Neural-network predictions for real and hypothetical materials (not first-principles results):

L12 ScRh₃(110)/cubic LiCl(100) Schottky contact
functional: ML-r²SCAN+rVV10 with HSE06 band edges
remark: this method failed a lab check
Schottky barrier to the conduction band: 3.4 eV

MgCdBe₂Te₄ in C2/c, antisite beryllium on the magnesium sublattice, at the allowed chemical potentials that minimize its formation energy
functional: ML-r²SCAN+rVV10 with HSE06 band edges
remark: further charges may be stable
formation energy for E_F in the middle of the band gap: 0.1 eV

ScRh3Te3 in R-3, (0001) surface
functional: ML-r²SCAN+rVV10
E_vac − E_F: 4.3 eV

Sc₂TcCu in P4/mmm
functional: ML-DFT (r2SCAN)
predicted E_g: 0.0 eV

Y₆Fe₈Ge₄B₃ in P-31m
functional: ML-DFT (r2SCAN)
E_f: -0.4 eV atom⁻¹

scheelite-type SrZnF₄(101)/cubic SrMnO₃(100) heterojunction
functional: ML-r²SCAN+rVV10 with HSE06 band edges
E_v(SrZnF₄) - E_v(SrMnO₃): -2.3 eV

RaLaCo₂O₅ in C222₁
functional: ML-r²SCAN+U
remark: without LO-TO splitting
top zone-centre optical mode: 658 1/cm

Au, Zr in dilute solid solution
functional: ML-DFT (r2SCAN)
solution energy E_sol (elemental solute reference): -1.8 eV